Formula, Symmetry, Method, Remark, Minimum lattice thermal conductivity [W/(m K)]
MgTiW(PO4)3, Cc, ML-r²SCAN+U, -, 1.39
K2NaBeBr10, Cm, ML-r²SCAN+rVV10, -, 0.265
C5H7Cl3OSe2, P-1, ML-r²SCAN+rVV10, -, 0.593
YCoRhGe2, I-4m2, ML-r²SCAN, "probably metallic, and in good metals electrons carry most of the heat", 0.95
Sr2V2O5, Pbam, ML-r²SCAN+U, -, 1.47
Ti2FeSi2, Immm, ML-r²SCAN, "probably metallic, and in good metals electrons carry most of the heat", 1.60
HfZrCuGe4, Cmcm, ML-r²SCAN, "probably metallic, and in good metals electrons carry most of the heat", 0.94
FeBiRh, P-6m2, ML-r²SCAN, "probably metallic, and in good metals electrons carry most of the heat", 0.566
LaHfV2PSe4O5, C2/c, ML-r²SCAN+U, -, 0.774
Hf2W3Sn2, I4mm, ML-r²SCAN, "probably metallic, and in good metals electrons carry most of the heat", 0.704
AuSb2Se2, P21/m, ML-r²SCAN+rVV10, "probably metallic, and in good metals electrons carry most of the heat", 0.298
Zr5AuSn3, P63/mcm, ML-r²SCAN, "probably metallic, and in good metals electrons carry most of the heat", 0.731
LiCuGa2S4, I-4, ML-r²SCAN, -, 0.88
AgCo2O4, Cm, ML-r²SCAN+U, -, 1.31
Ca3MoO6, R-3, ML-r²SCAN, -, 1.38
Ta2CrIr2CuAl2, P-4m2, ML-r²SCAN, "probably metallic, and in good metals electrons carry most of the heat", 1.01
Hf3CuAu2Si3, P-62m, ML-r²SCAN, "probably metallic, and in good metals electrons carry most of the heat", 0.826
IrCaF6, P-1, ML-r²SCAN+U, -, 0.602
Ni2PtSn4, R-3m, ML-r²SCAN, "probably metallic, and in good metals electrons carry most of the heat", 0.699
Li4Ti4As3PO20, P2/c, ML-r²SCAN, -, 1.59
AuInS2, P-1, ML-r²SCAN+rVV10, -, 0.403
Pd8Cu2S, Fmm2, ML-r²SCAN, "probably metallic, and in good metals electrons carry most of the heat", 0.772
Y2TaVC4, P2/m, ML-r²SCAN, "probably metallic, and in good metals electrons carry most of the heat", 1.68
MoAsO, P21/c, ML-r²SCAN, "probably metallic, and in good metals electrons carry most of the heat", 1.04
Ni5Cu3, R-3m, ML-r²SCAN, "probably metallic, and in good metals electrons carry most of the heat", 1.34
Hf3Zr3RhBi2, P-62m, ML-r²SCAN, "probably metallic, and in good metals electrons carry most of the heat", 0.644
Tb2Ga5B4, Fmmm, ML-r²SCAN, "probably metallic, and in good metals electrons carry most of the heat", 1.03
Ti4C3As, Pm-3m, ML-r²SCAN, "probably metallic, and in good metals electrons carry most of the heat", 2.06
Sc2CoInC, P4/mmm, ML-r²SCAN, "probably metallic, and in good metals electrons carry most of the heat", 1.15
NiRuGe2, Pmc21, ML-r²SCAN, "probably metallic, and in good metals electrons carry most of the heat", 1.13
MgCo3Ni12P8, Ibam, ML-r²SCAN, "probably metallic, and in good metals electrons carry most of the heat", 1.44
TiVBO4, Cmcm, ML-r²SCAN+U, -, 2.23